This document contains no calculations or measurements, only machine-learned estimates of what each named method would give. Some random noise has been added.

Method: ML-predicted r2SCAN+rVV10; property: relaxed separation work (lower of the values for leaving the impurity on the film or on the substrate); structure: Ag(001) deposited over Si at 1/2 monolayer coverage on Ru-terminated RuSi(111) (caesium chloride structure) (remark: this method has passed no lab check, and failed one on pairs that react); value: 2.00 J/m^2.
Our ML-predicted DFT (r2SCAN) estimate of the interfacial work of separation for V(110) deposited over O at a dose of 1.3e15 cm^-2 on LiTaO$_{3}$(10$\bar{1}$0) (lithium niobate structure) (remark: not checked against measurements) is 0.39 J/m^2.
With exchange and correlation described by ML-predicted r2SCAN+rVV10, the relaxed work of separation (impurity left on the energetically preferred surface) for an interface holding 0.15 ML of P between Pt(111) and AlF$_{3}$(01$\bar{1}$2) (rhombohedral trifluoride structure) (remark: this method failed a lab check: a work of adhesion's change between two substrates) is 0.2 J/m^2.
Checked the ML-predicted r2SCAN+rVV10 work of separation for Ni$_{2}$Si(210) (Co2Si structure) covered first with 0.50 ML of Si and then with W(110) (remark: this method has passed no lab check, and failed one on pairs that react) and got 3.14 J/m^2.
The relaxed separation work for an interface holding 5.0 atoms of O per square nanometre between TiN(001) and Ni$_{2}$B(101) (CuAl2 structure) (remark: not checked against measurements), according to ML-predicted DFT (r2SCAN), is 1.08 J/m^2.
Density functional theory with ML-predicted r2SCAN+rVV10 puts the relaxed interfacial work of separation for Mo(110) on SiO$_{2}$(0001) (quartz structure) with Ti at 3.6 atoms per nm² trapped beneath the film (remark: this method failed a lab check: a work of adhesion's change between two substrates) at 0.7 J/m^2.
Estimated relaxed work of separation (impurity left on the energetically preferred surface) for an overlayer of Au(001) on C-terminated WC(0001) (tungsten carbide structure) with C at a coverage of 0.91 ML at the buried interface (remark: not checked against measurements) (ML-predicted DFT (r2SCAN)): 0.31 J/m^2.
Going by ML-predicted DFT (r2SCAN), the work of separation after relaxation for Sb(0001)/B-terminated ScB$_{2}$(11$\bar{2}$1) (aluminium diboride structure) with an amount of H equivalent to 1.83 ML between film and substrate (remark: not checked against measurements) should be 0.0 J/m^2.
The ML-predicted r2SCAN+rVV10 functional places the relaxed work of separation (impurity left on the energetically preferred surface) for Ni(111) deposited over 0.57 ML of C on Al$_{2}$O$_{3}$(11$\bar{2}$0) (corundum structure) (remark: this method failed a lab check: a work of adhesion's change between two substrates) at 0.4 J/m^2.
The ML-predicted DFT (r2SCAN) value of the relaxed work of separation for Rh(111)/ZrO$_{2}$($\bar{1}$11) (baddeleyite structure) with a sheet density of 5.3e14 Al atoms per cm² between film and substrate (remark: not checked against measurements) is 0.9 J/m^2.
Using ML-predicted DFT (r2SCAN), we find that the work of separation (relaxed separated slabs minus the joined interface, per unit area, with the impurity on its preferred side) for the Pt(001)/Li$_{2}$O(110) (antifluorite structure) interface after the addition of a sheet density of 1.1e15 H atoms per cm² (remark: not checked against measurements) is 1.33 J/m^2.
Note on the TiN(001)/YTaO$_{4}$(010) (M′-fergusonite structure) stack with Mg at a dose of 7.5e14 cm^-2 between the layers (remark: this method failed a lab check: a work of adhesion's change between two substrates): interfacial work of separation with ML-predicted r2SCAN+rVV10 is 0.8 J/m^2.
Modelling an interface holding 8.9 atoms of B per square nanometre between AgMg(110) and Mg-terminated MgB$_{2}$(0001) (aluminium diboride structure) (remark: this method has passed no lab check, and failed one on pairs that react) with ML-predicted r2SCAN+rVV10, one finds that the relaxed work of separation is 2.0 J/m^2.
ML-predicted DFT (r2SCAN) puts the relaxed interfacial work of separation for an interface holding a sheet density of 3.4e14 N atoms per cm² between Tl(0001) and TaSi$_{2}$(10$\bar{1}$1) (C40 structure) (remark: not checked against measurements) at about 0.8 J/m^2.
We report the ML-predicted r2SCAN+rVV10 relaxed film-substrate work of separation for the interface between RuAl(110) and Sr-terminated SrHfO$_{3}$(101) (orthorhombic perovskite structure) containing 6.8 atoms/nm² of F (remark: this method failed a lab check: a work of adhesion's change between two substrates) as about 1.35 J/m^2.
For the relaxed separation work (lower of the values for leaving the impurity on the film or on the substrate) of the RuAl(110)-on-MoC(10$\bar{1}$0) (tungsten carbide structure) interface carrying O at an areal density of 5.4 nm^-2 (remark: this method has passed no lab check, and failed one on pairs that react), ML-predicted r2SCAN+rVV10 yields 2.08 J/m^2.
